Estimates for ideal, clean interfaces

Compound & Method & Remark & Work of separation [J/m²] \\
\hline
RuAl(110) [Pm-3m]/NdOBr(001) [P4/nmm] junction & ML-r2SCAN+rVV10 & this method failed a lab check: work of separation & 0.4 \\
VNi$_{3}$(101) [I4/mmm]/SiO$_{2}$(101) [P4$_{1}$2$_{1}$2] junction & ML-r2SCAN+rVV10 & this method failed a lab check: work of separation & 2.65 \\
TbMg(100) [Pm-3m]/CaS(100) [Fm-3m] junction & ML-r2SCAN+rVV10 & this method failed a lab check: work of separation & 0.96 \\
Sr(111) deposited on BeO(11−20) & ML-r2SCAN+rVV10 & this method failed a lab check: a work of adhesion's change between two substrates & 0.45 \\
Cu(111) [Fm-3m]/NbGa$_{3}$(101) [I4/mmm] junction & ML-r2SCAN+rVV10 & - & 3 \\
Bi$_{4}$Se$_{3}$(0001) [R-3m]/Ag$_{5}$SbS$_{4}$(110) [Cmc2$_{1}$] junction & ML-r2SCAN+rVV10 & this method failed a lab check: work of separation & 0.38 \\
SnO$_{2}$(110) [P4$_{2}$/mnm]/AgAlTe$_{2}$(101) [I-42d] junction & ML-r2SCAN+rVV10 & - & 1.29 \\
TbZn(111) [Pm-3m]/AlSb(111)B [F-43m] junction & ML-r2SCAN+rVV10 & this method failed a lab check: work of separation & 2.39 \\
Mg(10-10) [P6$_{3}$/mmc]/Sc$_{2}$Si$_{2}$O$_{7}$(110) [C2/m] junction & ML-r2SCAN+rVV10 & this method failed a lab check: work of separation & 0.79 \\
YbHg(100) [Pm-3m]/Zr$_{3}$Si(100) [P4$_{2}$/n] junction & ML-r2SCAN+rVV10 & - & 2.43 \\
P212121 BaSiO3(001) on P63mc CdBr2(0001) & ML-r2SCAN+rVV10 & - & 0.26 \\
Fm-3m CoSi2(110) on R-3m KLaO2(0001) & ML-r2SCAN+rVV10 & this method failed a lab check: work of separation & 0.57 \\